- hexagonal BiNiCa (P6_3/mmc): ML-DFT-r2SCAN vibrational free energy (1000 K) -479 meV/atom
- rhombohedral InBiO3 (R3m): ML-r2SCAN shifted to the HSE06 gap with spin–orbit coupling predicted onset above band gap 0.20 eV
- orthorhombic ordered Hf0.5Zr0.5I4 (Imm2): ML-r2SCAN+rVV10 cohesive energy 3.4 eV/atom
- rhombohedral Ca2TeH2 (R-3m): ML-r2SCAN+rVV10 shifted to the HSE06 gap refractive index at 589 nm (along c) 2.5
- monoclinic ZnHfSb (P2_1/m): ML-DFT-r2SCAN Poisson ratio 0.27
- triclinic ordered In0.5Ga1.5O3 (P-1), Fe-on-Ga substitution (Fe_{Ga}), growth conditions most conducive to defect formation: ML-r2SCAN with HSE06 band edges (remark: further charges may be stable) formation energy with Fermi level at valence band top (charge +1) -1.0 eV
- tetragonal Ag3Pd4Mg (I4/mmm): ML-DFT-r2SCAN transverse sound speed 2.0 km/s
- tetragonal MnHPt2 (P4/mmm): ML-DFT-r2SCAN elastic constant (C66) 86 GPa